formula, space group, system, method, energy of formation [eV]
Pt2ZrSb, P63/mmc, "neutral Pt vacancy, Pt-rich", ML-DFT-r2SCAN, 0.91
Ba4P6N12S, "I-43m, No. 217", "V_P^{0} defect, P-rich conditions", ML-DFT-r2SCAN, 8.44
Ra3SeO6, "R-3, No. 148", "V_Se^{0} defect, Se-rich conditions", ML-DFT-r2SCAN, 8.60
ZnON2, "P-1, No. 2", "V_Zn^{0} defect, Zn-rich conditions", ML-DFT-r2SCAN, 3.68
Mg2Pb3O8, "C2/m, No. 12", "V_O^{0} defect, O-rich conditions", ML-DFT-r2SCAN, 1.78
Dy(SeO3)Cl, Pnma, "neutral Se vacancy, Se-rich", ML-DFT-r2SCAN, 5.70
Zr6OV5, "P63/mcm, No. 193", "Vac_V^{0} defect, V-rich conditions", ML-DFT-r2SCAN, 1.61
Rb2Li2CeS4, C2/m, "neutral S vacancy, S-rich", ML-r²SCAN+rVV10, 3.11
zirconium(IV) nitride, "R-3m, No. 166", "V_N^{0} defect, N-rich conditions", ML-DFT-r2SCAN, 2.64
K4Na2Cr4Mo2C9, "P21/m, No. 11", "V_C^{0} defect, C-rich conditions", ML-DFT-r2SCAN, 1.50
Ca2Mg12Au7, "P-6, No. 174", "V_Mg^{0} defect, Mg-rich conditions", ML-DFT-r2SCAN, 1.09
Pr2Co3Al9, "Cmcm, No. 63", "V_Co^{0} defect, Co-rich conditions", ML-DFT-r2SCAN, 1.96